Ru(0001) on Ni2Si(210) (Co2Si structure) / ML-r2SCAN+rVV10 (remark: this method failed a lab check) / work of interfacial separation per unit area 4.59 J/m²
film of Co(0001) on Fe2P-structured Pd₂Si(0001) / ML-r2SCAN+rVV10 (remark: this method failed a lab check) / work of interfacial separation per unit area 3.26 J/m²
film of Pb(111) on rock salt-structured NaF(110) / ML-r2SCAN+rVV10 (remark: this method failed a lab check) / work of interfacial separation per unit area 0.34 J/m²
film of Sr(111) on B-terminated aluminium diboride-structured HfB₂(0001) / ML-r2SCAN+rVV10 (remark: this method failed a lab check) / work of interfacial separation per unit area 3.43 J/m²
film of Au(111) on rock salt-structured ZrC(001) / ML-r2SCAN+rVV10 (remark: this method failed a lab check) / work of interfacial separation per unit area 2.03 J/m²
film of Cu(001) on lithiophosphate-structured Li₃PO₄(010) / ML-r2SCAN+rVV10 (remark: this method failed a lab check) / work of interfacial separation per unit area 0.60 J/m²
Rh(111) on Ti-ended Ti2GaC(0001) (211 MAX structure) / ML-r2SCAN+rVV10 (remark: this method failed a lab check) / work of interfacial separation per unit area 6.19 J/m²
film of Ga(010) on SiC(110) (zinc blende type) / ML-r2SCAN+rVV10 (remark: this method failed a lab check) / work of interfacial separation per unit area 2.51 J/m²
film of TiN(001) on rhombohedral trifluoride-structured AlF₃(101̄0) / ML-r2SCAN+rVV10 (remark: this method failed a lab check) / work of interfacial separation per unit area 0.50 J/m²
film of Ca(111) on rock salt-structured VC(001) / ML-r2SCAN+rVV10 (remark: this method failed a lab check) / work of interfacial separation per unit area 1.90 J/m²
film of CuPd(110) on Zr-terminated 211 MAX-structured Zr₂SnC(0001) / ML-r2SCAN+rVV10 (remark: this method failed a lab check) / work of interfacial separation per unit area 4.56 J/m²
film of Sn(100) on rutile-structured OsO₂(110) / ML-r2SCAN+rVV10 (remark: this method failed a lab check) / work of interfacial separation per unit area 1.83 J/m²
film of Pd(001) on C-terminated antiperovskite-structured Ti₃AlC(001) / ML-r2SCAN+rVV10 (remark: this method failed a lab check) / work of interfacial separation per unit area 4.55 J/m²
film of Zn(0001) on ζ-Fe2N-structured W₂C(101) / ML-r2SCAN+rVV10 (remark: this method failed a lab check) / work of interfacial separation per unit area 2.65 J/m²
film of Cr(110) on molybdenum disilicide-structured WSi₂(001) / ML-r2SCAN+rVV10 (remark: this method failed a lab check) / work of interfacial separation per unit area 4.22 J/m²
film of K(110) on rock salt-structured KCl(110) / ML-r2SCAN+rVV10 (remark: this method failed a lab check) / work of interfacial separation per unit area 0.19 J/m²
film of Rh(111) on ζ-Fe2N-structured W₂C(101) / ML-r2SCAN+rVV10 (remark: this method failed a lab check) / work of interfacial separation per unit area 4.65 J/m²
film of CuZn(110) on TiO₂(110) (rutile type) / ML-r2SCAN+rVV10 (remark: this method failed a lab check) / work of interfacial separation per unit area 1.07 J/m²
film of Ir(111) on C40-structured VSi₂(112̄1) / ML-r2SCAN+rVV10 (remark: this method failed a lab check) / work of interfacial separation per unit area 4.80 J/m²
Bi(0001) on Hf-ended SrHfO3(010) (orthorhombic perovskite structure) / ML-r2SCAN+rVV10 (remark: this method failed a lab check) / work of interfacial separation per unit area 0.45 J/m²
film of Y(0001) on TiSi₂(111) (C49 type) / ML-r2SCAN+rVV10 (remark: this method failed a lab check) / work of interfacial separation per unit area 3.06 J/m²
film of Tl(0001) on Mg-terminated cubic perovskite-structured KMgF₃(001) / ML-r2SCAN+rVV10 (remark: this method failed a lab check) / work of interfacial separation per unit area 0.34 J/m²
film of CuPd(110) on monoclinic tungsten trioxide-structured WO₃(1̄01) / ML-r2SCAN+rVV10 (remark: this method failed a lab check) / work of interfacial separation per unit area 0.64 J/m²
film of K(110) on B-type pentoxide-structured Nb₂O₅(111) / ML-r2SCAN+rVV10 (remark: this method failed a lab check) / work of interfacial separation per unit area 1.09 J/m²
film of CuZn(110) on C-terminated tungsten carbide-structured WC(0001) / ML-r2SCAN+rVV10 (remark: this method failed a lab check) / work of interfacial separation per unit area 4.28 J/m²
Pb(111) on TiO2(110) (rutile structure) / ML-r2SCAN+rVV10 (remark: this method failed a lab check) / work of interfacial separation per unit area 0.79 J/m²
film of TiAl(101) on Ti-terminated tetragonal perovskite-structured PbTiO₃(100) / ML-r2SCAN+rVV10 (remark: this method failed a lab check) / work of interfacial separation per unit area 2.01 J/m²
Au(001) on Nb2O5(100) (B-type pentoxide structure) / ML-r2SCAN+rVV10 (remark: this method failed a lab check) / work of interfacial separation per unit area 0.65 J/m²
film of Pd(111) on molybdenum disilicide-structured MoSi₂(110) / ML-r2SCAN+rVV10 (remark: this method failed a lab check) / work of interfacial separation per unit area 4.43 J/m²
film of Pt(001) on ZrO2-terminated cubic perovskite-structured BaZrO₃(001) / ML-r2SCAN+rVV10 (remark: this method failed a lab check) / work of interfacial separation per unit area 1.61 J/m²
film of Sr(111) on paratellurite-structured TeO₂(100) / ML-r2SCAN+rVV10 (remark: this method failed a lab check) / work of interfacial separation per unit area 3.87 J/m²
film of Ag(111) on Zr-terminated 211 MAX-structured Zr₂SnC(0001) / ML-r2SCAN+rVV10 (remark: this method failed a lab check) / work of interfacial separation per unit area 3.17 J/m²